This document contains no calculations or measurements, only machine-learned estimates of what each named method would give. Some random noise has been added.

The entry for the F interstitial directly beside Ag on a host lattice site in Ge (Fd-3m) records the surrogate HSE06 defect-pair binding energy (all species neutral, positive for attraction) as 0.9 eV.
The surrogate HSE06 attachment energy (one extra neutral interstitial joining a neutral cluster, positive if bound) for the complex formed when an interstitial Ru atom joins a cluster of two Zn substituted next to a vacancy in Ge (Fd-3m) is 2.3 eV.
In surrogate HSE06, the pairwise binding energy associated with a pair of adjacent defects in germanium comprising Hf on a host lattice site and Al on a host lattice site (remark: all defects neutral) is -0.1 eV.
For a monovacancy with four Be substituted in its first shell in Ge after capturing a single Pt interstitial, the surrogate HSE06 interstitial detachment energy (cost of moving the added interstitial far from the cluster, all species neutral) is about 3.86 eV.
For a system consisting of the first-neighbour pair formed by the Ta_Si substitutional defect and an extra Fe atom between lattice sites in SiGe, ordered as zinc blende (the real alloy is random), the surrogate HSE06 neutral-pair binding energy (positive when the pair is more stable than its separate neutral parts) is 2.1 eV.
For SiGe (F-43m) containing Nb substituting for Ge and the Li interstitial as nearest neighbours, we find the surrogate HSE06 complex binding energy (sum of the two neutral formation energies minus that of the neutral pair) to be 0.8 eV.
Our surrogate HSE06 estimate of the pair binding strength (energy by which the neutral pair lies below its separate neutral constituents) for the P_Ge substitutional defect and Pd at an interstitial site side by side in SiGe, ordered as zinc blende (the real alloy is random) is about 0.47 eV.
Note on a single C interstitial attached to a vacancy decorated with two Be on adjacent substitutional sites in germanium (remark: all defects neutral): interstitial trapping energy with surrogate HSE06 is 4.49 eV.
In the surrogate HSE06 description of germanium containing interstitial Pd attached to a vacancy decorated with two N on adjacent substitutional sites, the incremental binding energy (separate cluster and interstitial minus the combined complex, all neutral) is 2.42 eV.
Estimated interstitial detachment energy (cost of moving the added interstitial far from the cluster, all species neutral) for a vacancy decorated with four Sn on adjacent substitutional sites in germanium with the C_i defect attached (surrogate HSE06): 3.89 eV.
The surrogate HSE06 result for the binding energy (separated minus paired, all defects neutral) of the nearest-neighbour pair of an extra Hf atom between lattice sites and one N atom in place of a host Si atom in Si (Fd-3m) is 2.7 eV.
If surrogate HSE06 is used for interstitial Na added to a vacant site bordered by four Ge in substitutional positions in Si (Fd-3m) (remark: all defects neutral), the resulting incremental interstitial binding energy is 2.2 eV.
Turning to the 1NN complex of a single Ta interstitial with a single Nb atom replacing Ge in Ge (Fd-3m), the surrogate HSE06 pair stabilization energy (energy saved by combining two neutral defects into a neutral complex) amounts to 2.22 eV.
With exchange and correlation described by surrogate HSE06, the stepwise interstitial binding energy for an extra Fe atom between lattice sites attached to a complex of one vacancy and four Se on adjoining lattice sites in germanium (remark: all defects neutral) is 1.68 eV.
Q: What is the surrogate HSE06 pairwise binding energy for SiGe (F-43m) with an extra B atom between lattice sites sitting right next to the O_Si substitutional defect (remark: all defects neutral)? A: 3.7 eV.
Result for the 1NN complex of Pd at a site normally held by Ge with the Fe_i defect in Ge (remark: all defects neutral), surrogate HSE06 level, pairwise binding energy: about 1.7 eV.
The entry for the S_i defect held at the Te2V complex in Ge records the surrogate HSE06 incremental binding energy (separate cluster and interstitial minus the combined complex, all neutral) as about 2.3 eV.
